Estimated by a model fitted to DFT

[estimated r2SCAN] ZrO2 (space group P42/nmc), Sr hopping via vacancies, tetragonal, on Zr's site, paired with a vacancy of Zr, charge -6: activation energy for migration = 3.1 eV